Calculated results with some random noise added

Calculations on Se on the P sublattice and Se substituting for P side by side in zinc-blende InP with approximate HSE06 yield a binding energy at E_F = the conduction band's bottom of -0.28 eV.
Calculations on Al on the Zr sublattice next to Si substituting for Zr in monoclinic ZrO2 with approximate HSE06 yield an energy released by the reaction Al_Zr(0) + Si_Zr(0) → Al_Zr–Si_Zr(0) of 0.99 eV.
With approximate HSE06, we obtain for Mg substituting for Si and one Mg atom in place of a host Si atom side by side in 4H-SiC in P63mc (remark: Mg_Si–Mg_Si can rearrange into a lower defect) a binding energy (positive if they attract) (Mg_Si(0) + Mg_Si(+1) → Mg_Si–Mg_Si(+1)) of 0.28 eV.
With approximate HSE06, we obtain for a complex of Ge in place of one Si atom and a N_O substitution in α-quartz SiO2 a binding energy of the pair in charge state -1 of 0.61 eV.
Calculations on Zn substituting for Si beside Pt substituting for Si in c-Si with approximate HSE06 yield a binding energy, neutral complex from neutral partners of 2.07 eV.
With approximate HSE06, we obtain for the nearest-neighbour pair of Y occupying one Hf site and Zr substituting for Hf in HfO2 in Pca21 (remark: the host may rearrange around Y_Hf(+1)) a binding energy (attraction positive) for Y_Hf(+1) + Zr_Hf(0) → Y_Hf–Zr_Hf(+1) of 0.08 eV.
Calculations on F substituting for O paired with a H interstitial in bixbyite In2O3 with approximate HSE06 yield a fixed-charge binding energy (q = +2) of -0.45 eV.
Calculations on a complex of a carbon atom occupying a nitrogen site and silicon substituting for boron in cubic BN with approximate HSE06 yield a charge-conserving binding energy for C_N(0) + Si_B(+1) → C_N–Si_B(+1) of 0.03 eV.
With approximate HSE06, we obtain for arsenic on the carbon site next to arsenic replacing a carbon atom in diamond (C) an energy lowering upon pairing, As_C(+1) + As_C(+1) → As_C–As_C(+2) of -3.22 eV.
Calculations on the Fe_Ga-V_Ga pair in wurtzite GaN with approximate HSE06 yield a fixed-charge binding energy for Fe_Ga(0) + v_Ga(0) → Fe_Ga–v_Ga(0) of 0.41 eV.
With approximate HSE06, we obtain for P substituting for Si next to P replacing a Si atom in zinc-blende SiGe in F-43m (an ordered alloy) (remark: P_Si–P_Si can rearrange into a lower defect; P_Si(+1) can rearrange into a lower defect) an energy gain upon P_Si(+1) + P_Si(+1) + e⁻ → P_Si–P_Si(+1) of -0.27 eV.
With approximate HSE06, we obtain for the nearest-neighbour configuration of Zr substituting for Al and the Ca_Al substitutional defect in wurtzite AlN in P63mc an energy gain upon Ca_Al(+1) + Zr_Al(+1) → Ca_Al–Zr_Al(+2) of -0.54 eV.
Calculations on the In_Ga-O_i complex in β-Ga2O3 in C2/m with approximate HSE06 (remark: the host may rearrange around In_Ga–O_i(+2)) yield an association energy for In_Ga(0) + O_i(+1) + h⁺ → In_Ga–O_i(+2) of 0.73 eV.
With approximate HSE06, we obtain for the Al vacancy in the first coordination shell of substitutional F on the O site in θ-Al2O3 in C2/m (remark: v_Al(-3) may not be converged) an association energy for F_O(+1) + v_Al(-3) → F_O–v_Al(-2) of 3.11 eV.
Calculations on F on the O sublattice adjacent to a vacancy left by a missing O atom in argutite (GeO2) with approximate HSE06 yield a neutral binding energy of 0.54 eV.
With approximate HSE06, we obtain for the Ti-on-Hf substitution next to Ga at a site normally held by Hf in Hf0.5Zr0.5O2 in hafnia's polar orthorhombic form, with Hf and Zr in alternate (001) planes (remark: the host may rearrange around Ga_Hf–Ti_Hf(+1); the host may rearrange around Ga_Hf(+1)) a binding energy (positive if they attract) (Ga_Hf(+1) + Ti_Hf(0) → Ga_Hf–Ti_Hf(+1)) of 0.56 eV.
Calculations on the first-neighbour pair formed by the Si-on-N substitution and Ge at a site normally held by Si in β-Si3N4 with approximate HSE06 (remark: Ge_Si–Si_N can rearrange into a lower defect) yield a complex binding energy for total charge +2 of 1.87 eV.